Estimates for ideal, clean interfaces

* P63/mmc Re(10-10) on P63mc BeO(0001)B: surrogate r2SCAN+rVV10 (remark: this method failed a lab check: work of separation) W_sep 2.07 J m⁻²